Estimates, from a fitted model

# ML-estimated characteristic Debye temperature [K]; ML-estimated thermal conductivity [W m⁻¹ K⁻¹]; ML-estimated elastic modulus [GPa]; ML-estimated coefficient of thermal expansion [10⁻⁶/K]; ML-estimated average volume per atom [Å^3]
Ba0.9726Eu0.0098Te (Fm-3m) is 168, 3.52, 44.7, 15, 42.2
ZrTl2 is 202, 15.1, 97, 16, 23.1
hexagonal Fe8 Ta1 Ti3 (No. 194) is 466, 12.6, 237, 10, 12.85
In1 Mg1 Ni4 is 329, 22.2, 148, 14, 13.28
K1 Rb1 Te3 Ti1 is 134, 0.65, 21.3, 30, 37.0
B3 Co1 La1 is 528, 13.7, 252, 7.9, 11.91
hexagonal As1 Pd1 Sc1 (No. 189) is 317, 3.67, 146, 12, 17.04
La1 Rh2 Si2 is 362, 19.1, 205, 11, 17.36
Bi2 Cu2 Ho1 O4 Se2 is 231, 1.48, 90, 16, 16.62
Ag1 Bi1 Nd1 is 196, 1.27, 82, 15, 26.4
As2 Er1 Ni2 is 304, 17.7, 142, 14, 15.49
Ca1 Ga3 Rh2 is 336, 22.1, 139, 13, 17.35
Mo5 N1 Si2 is 465, 16.7, 335, 7.6, 13.15
GdRh$_{3}$C$_{0.18}$Ta$_{0.82}$ is 288, 7.1, 191, 8, 16.07
Ga2 Ir1 Sb2 Sm1 Sr1 is 219, 4.72, 90, 13, 23.9
B10 Na4 O28 Rb2 Ti5 is 520, 3.05, 110, 12, 11.65